Estimates, from a fitted model

Columns: ML-estimated band gap [eV]; ML-estimated thermal conductivity κ [W/(m K)]
monoclinic LiSr0.8Ba1.2GaS4 (P21/m) 3.5 1.41
Cu2Te3Se8 0.9 1.00
Ge0.94O0.06 0.65 5.1
SmCu0.25Zn0.75AsO 1.3 2.17
Mg3Si1.31Bi1.69S8 2.2 0.92
LiMg0.85Be0.15Bi 0.35 3.54
F11 K3 La1 Ta1 7.1 1.32
Ba4 In5 Li1 Se12 2.2 0.66
trigonal Eu1 Li3 Sb2 (P-3m1) 0.9 2.62
CsLaI4O12 4.3 0.92
Y0.6Sc0.4H8C2BrO6 5.1 1.32
hexagonal Li2.98Na0.02N (P6/mmm) 2.2 6.1
Cu3As0.7Sb0.3S4 1.2 2.55
NaV0.8Al0.2CdO4 3.1 2.02
Mn2 S7 2.0 2.88
cubic Zn1.92O0.9P0.1728As0.0072 (Pn-3m) 1.8 2.56